* monoclinic YGe<sub>3</sub>N<sub>3</sub> (P2<sub>1</sub>/c): ML-r²SCAN predicted bandgap 0.45 eV
* WMoGe (P3212): ML-GGA-PBEsol predicted bandgap 0.00 eV
* orthorhombic MgSeO<sub>3</sub> (Pnma): ML-r2SCANh predicted bandgap 5.53 eV
* tetragonal ZrIn<sub>5</sub>Co<sub>6</sub>Te<sub>5</sub> (P4/mmm): ML-r²SCAN predicted bandgap 0.00 eV
* orthorhombic Sr<sub>2</sub>Mg<sub>2</sub>BeHg<sub>3</sub> (Cmcm): ML-r²SCAN predicted bandgap 0.00 eV
* Mg2P2O7 (Fdd2): ML-r2SCAN+U predicted bandgap 6.17 eV
* monoclinic C<sub>14</sub>H<sub>16</sub>O<sub>8</sub>S (P2<sub>1</sub>): ML-r2SCAN+rVV10 predicted bandgap 4.07 eV
* monoclinic CuAg<sub>2</sub>Sb<sub>2</sub>P<sub>2</sub>RuS<sub>8</sub> (P2<sub>1</sub>/m): ML-r2SCANh predicted bandgap 1.22 eV
* rhombohedral CaMgBiI (R-3m): ML-r2SCAN+rVV10 predicted bandgap 1.64 eV
* monoclinic In<sub>31</sub>RhTe<sub>16</sub>S<sub>32</sub> (Cm): ML-r2SCAN+rVV10 predicted bandgap 1.00 eV
* In2Ni3As2Pd (P21/m): ML-r²SCAN predicted bandgap 0.00 eV
* BaSrP₂O₇ (No. 62): ML-r2SCAN+D4 predicted bandgap 5.99 eV
* trigonal Mg<sub>2</sub>RuTe (P-3m1): ML-r²SCAN predicted bandgap 0.00 eV
* HoNi₂Al₅ (No. 71): ML-r²SCAN (remark: 4f levels left out) predicted bandgap 0.00 eV
* orthorhombic Pd<sub>2</sub>NiCd<sub>2</sub>In (Pmc2<sub>1</sub>): ML-r²SCAN predicted bandgap 0.00 eV
* FeCo3Pt3B3 (P-1): ML-r²SCAN predicted bandgap 0.00 eV
* FrK(ClO4)2 (R-3m): ML-r²SCAN predicted bandgap 6.64 eV
* monoclinic Mg<sub>3</sub>Zn<sub>3</sub>As<sub>4</sub>P<sub>4</sub> (Cm): ML-r2SCAN+rVV10 predicted bandgap 0.80 eV
* rhombohedral LiNiTi<sub>2</sub>VC<sub>2</sub>O<sub>3</sub> (R3m): ML-r²SCAN predicted bandgap 0.00 eV
* orthorhombic BaLa<sub>3</sub>Se<sub>4</sub> (Cmmm): ML-r2SCAN+rVV10 predicted bandgap 0.00 eV
* tetragonal Sr<sub>2</sub>Sc<sub>8</sub>Ni<sub>7</sub>Sb<sub>8</sub>S<sub>2</sub> (P-4m2): ML-r²SCAN predicted bandgap 0.00 eV
* monoclinic BiInTe (P2<sub>1</sub>/m): ML-r²SCAN predicted bandgap 0.62 eV
* orthorhombic Sr<sub>14</sub>CuSi (Amm2): ML-r²SCAN predicted bandgap 0.00 eV
* orthorhombic Li<sub>15</sub>TiV<sub>26</sub>Si<sub>9</sub>C<sub>27</sub> (Pmmm): ML-r²SCAN predicted bandgap 0.00 eV